# A fitted model's guesses for possibly hypothetical materials (not first-principles results)

ML-r²SCAN predicts that a neutral vacancy on the O sublattice (V_{O}) in Ba₂Ca₂OP₂ (P6₃/mmc) (at the O-rich extreme) has an E_f of 6.60 eV. ML-r²SCAN predicts that a neutral vacancy on the Ni sublattice (V_{Ni}) in Ni-Mg compound Ni₃Mg (Pm-3m) (at the Ni-rich extreme) has an E_f of 1.14 eV. ML-r²SCAN with hybrid band edges predicts that a film of a-Si₀.₈Zn₀.₂O₁.₈ on Ge (remark: a learned potential made the glass; this method failed a lab check) has a conduction-band offset ΔEc (Si₀.₈Zn₀.₂O₁.₈ minus Ge) of 3.45 eV. ML-r²SCAN predicts that the a-SiO₂/a-HfO₂ heterostructure with a ternary oxide interlayer of 50 cation% Li and 50 cation% W (remark: a learned potential made the glass; this method failed a lab check; the HfO2 is largely crystalline) has a Vth change of -0.651 V. ML-r²SCAN+rVV10 with HSE06 band edges gives Mg(0001) [P6₃/mmc] deposited on ScAuSn(100) [F-43m] (remark: this method failed a lab check) an n-type Schottky barrier height of 0.22 eV. ML-r²SCAN+rVV10 gives amorphous Ta74Nb18Bi8 oxide (remark: a learned potential made the glass) a material density of 6.99 g cm⁻³. an ML model of a dielectric-dependent hybrid with spin–orbit coupling gives the Ca₀.₅Pb₀.₅SnO₃/SrTiO₃ interface grown on BaTiO₃(001) (remark: this method failed a lab check) a conduction-band offset (SrTiO₃ minus Ca₀.₅Pb₀.₅SnO₃) of -0.51 eV. ML-r²SCANh gives Ba₂NbO₉Ra₂Ta (P-6) a low-frequency dielectric constant of 29.1.